| compound | symmetry | functional | E_form (SOC) [eV per atom] |
|---|---|---|---|
| BiMg5Sc6 | Cmmm | ML-r²SCAN | -0.17 |